These calculated values have been blurred a little, so none is exact.

Approximate r²SCAN (VASP, relaxed) predicts the bulk-to-site segregation energy for a-Ti₀.₅₀(Si,Ge)0.50/Si₀.₅Ge₀.₅ (contact sample 3, dopant: B on Ge, plane 3, site 3, NN: 2 Ge, 2 Si) to be about 0.1 eV.
The approximate r²SCAN+rVV10 with HSE06 band edges prediction for the valence band offset of WSSe with respect to PtTeSe of the PtTeSe/WSSe vdW heterojunction (remark: this method failed a lab check: barrier for holes) is about 0.17 eV.
Method: approximate HSE06 hybrid DFT; property: metastable (+1/0) donor level below the conduction band; structure: a complex of germanium at the silicon position and a vacant oxygen site in alpha-quartz silicon(IV) oxide (P3₂21, No. 154); value: about 6.19 eV.
The table lists the approximate r²SCAN+rVV10 with HSE06 band edges valence band offset of BiTeI with respect to HfS₂ for HfS2 on BiTeI (remark: this method failed a lab check: barrier for holes) as 0.6 eV.
Approximate r2SCAN meta-GGA segregation energy E_seg from the Si₀.₂₅Ge₀.₇₅ interior for Te_Ge or Te_Si at the Ge/Si₀.₂₅Ge₀.₇₅(001) heterointerface (at a coverage of 0.79 × 10¹⁴ atoms cm⁻²) (remark: the alloy is an ordered stand-in): about 0.09 eV.
System: Geᵢ diffusion in ordered ferroelectric hafnium zirconate (q = 0); functional: approximate r2SCAN meta-GGA; upper-bound estimate of the three-dimensional migration energy barrier: 1.76 eV.
